# Output of a DFT surrogate for real and hypothetical materials (not calculations)

When ordered K₁.₂Li₀.₈SrMgH₆ (P1, triclinic) is calculated with ML-r2SCAN meta-GGA, the ε_elec from r2SCAN is 3.4.

We ran ML-r2SCAN meta-GGA on a dilute Sb solute in Ga (I4/mmm) and found that its solution energy relative to the elemental solute is 0.8 eV.

We ran ML-r2SCAN+rVV10 on CoOs(NH₃)₆(SHfN)₆ (P1̄, triclinic) and found that its compression modulus is 40 GPa.

We ran ML-r2SCAN meta-GGA on La₁₂Ta₂MnGa₆Rh₂ (Fm3̄m, cubic) and found that its predicted bandgap is 0.0 eV.

We ran ML-r2SCAN with HSE06 band edges on Nb on Ti's site in TiGe2O6 (C2/c) (remark: further charges may be stable) and found that its transition level ε(1+/0) measured from the VBM is 4.2 eV.

When a pair of Zn_Mn and Mn_Zn antisite defects in La₂ZnMnSe₅ (Cmc2₁, orthorhombic) (charge: 0) is calculated with ML-r2SCAN meta-GGA, the formation energy of a pair of neighbouring anti-site defects is 0.6 eV.

We ran ML-r2SCAN+U+rVV10 on PbInVCl₆ (R3̄, rhombohedral) and found that its predicted bandgap is 0.8 eV.

We ran ML-r2SCAN+D3 on melt-quenched amorphous Ge₀.₂₂Sb₀.₀₄Te₀.₅₃S₀.₂₁ (remark: a learned potential made the glass) and found that its predicted band gap excluding tail states is 1.1 eV.